Machine-learning estimates, not calculations

Crystal & Theory & Remark & Work of separation W$_{sep}$ [J/m^2] \\
\hline
cubic FeCo(110) on tetragonal TiSb$_2$(101) & estimated r²SCAN+rVV10 & - & 2.92 \\
TiAl(101)/graphite-structured C(0001) & estimated r²SCAN+rVV10 & this method failed its lab check & 0.51 \\
tetragonal CdAs$_2$(110) on monoclinic Nb$_2$O$_5$(100) & estimated r²SCAN+rVV10 & - & 0.74 \\
fcc Rh(111) on cubic Li$_2$Te(110) & estimated r²SCAN+rVV10 & this method failed a lab check: work of separation & 1.41 \\
Fe(110)/rutile-structured GeO$_2$(110) & estimated r²SCAN+rVV10 & this method failed a lab check: a work of adhesion's change between two substrates & 1.88 \\
cubic NiAl(110) on trigonal Te(10$\bar{1}$0) & estimated r²SCAN+rVV10 & this method failed a lab check: work of separation & 1.34 \\
tetragonal TiAl$_3$(001) on tetragonal Ca$_2$ZnN$_2$(001) & estimated r²SCAN+rVV10 & this method failed a lab check: work of separation & 1.72 \\
Fm-3m Co(100) on P-3m1 SrMg2N2(10-11) & estimated r²SCAN+rVV10 & this method failed a lab check: work of separation & 0.94 \\
fcc Al(110) on α-Ga(111) & estimated r²SCAN+rVV10 & - & 1.53 \\
orthorhombic MoP$_2$(010) on hexagonal TaB$_2$(0001) & estimated r²SCAN+rVV10 & - & 3.24 \\
AuCu3-type TmIn$_3$(100) on stannite Cu$_2$CdGeTe$_4$(001) & estimated r²SCAN+rVV10 & this method failed a lab check: work of separation & 1.43 \\
tetragonal BaNb$_7$O$_9$(001) on hexagonal Nb$_4$AlC$_3$(0001) & estimated r²SCAN+rVV10 & - & 1.87 \\